Estimates, from a fitted model

For each compound: ML-estimated Debye temperature [K]; ML-estimated CTE [10⁻⁶/K]; ML-estimated formation enthalpy [eV/atom]
Mg₃Sb₀.₃₄₈₃Nb₀.₁₄₉₂Bi₁.₄₉₂₅Te₀.₀₁, 185 21 -0.35
Ho₂Ga₁₇, 272 19 -0.29
Hg₂Mo₂O₇, 237 13 -1.50
Nb₈Ga, 295 8 -0.11
Li₂GeTe₃ (Imm2), 164 17 -0.60
Lu₄CuIn, 196 12 -0.36
Re₇Cr₃, 369 7.8 0.04
LiFeTe₂, 186 20 -0.51
EuSnNi, 207 16 -0.56
ErCu₉In₂, 283 16 -0.17
PSiSr, 351 11 -0.82
Na₅CrSb₂O₈F₂, 449 19 -2.16
SrFe₁₀Pd₂, 341 12 -0.02
Ge0.97Ti0.03O2, 508 6.4 -1.98
Mn₂Ru, 420 12 -0.10
Rh₀.₅₁Zr₀.₄₉, 281 9 -0.84